ML estimates (not simulated directly).

Task: estimate the ML-DFT (r2SCAN) result for rhombohedral V2AlB6 in R3m.
Answer: elastic shear modulus 190 GPa